Machine-learning estimates, not calculations

{"formula": "Cu2ZnSiS4(010) [Pmn21] covered by ZrSi2(010) [Cmcm]", "xc": "estimated r2SCAN+rVV10", "remark": "this method failed a lab check: work of separation", "work of separation (WoS) [J m-2]": 1.46}
{"formula": "ZrTe(10-11) [P-6m2] covered by ScSi(010) [Cmcm]", "xc": "estimated r2SCAN+rVV10", "work of separation (WoS) [J m-2]": 2.09}
{"formula": "TaP(001) [I41md] covered by PtSi(101) [Pnma]", "xc": "estimated r2SCAN+rVV10", "work of separation (WoS) [J m-2]": 4.27}
{"formula": "Co(111) [Fm-3m] covered by NiSi2(111) [Fm-3m]", "xc": "estimated r2SCAN+rVV10", "work of separation (WoS) [J m-2]": 3.48}
{"formula": "RbCl(100) [Fm-3m] covered by NbTe4(110) [P4/mcc]", "xc": "estimated r2SCAN+rVV10", "remark": "this method failed a lab check: work of separation", "work of separation (WoS) [J m-2]": 0.13}
{"formula": "P-6m2 MoP(10-10) on Fd-3m C(111)", "xc": "estimated r2SCAN+rVV10", "remark": "this method failed a lab check: work of separation", "work of separation (WoS) [J m-2]": 4.66}
{"formula": "NiB(010) [Cmcm] covered by Ti3Al(10-10) [P63/mmc]", "xc": "estimated r2SCAN+rVV10", "work of separation (WoS) [J m-2]": 4.06}
{"formula": "La2O2S(0001) [P-3m1] covered by Mo(110) [Im-3m]", "xc": "estimated r2SCAN+rVV10", "remark": "this method failed a lab check: work of separation", "work of separation (WoS) [J m-2]": 1.5}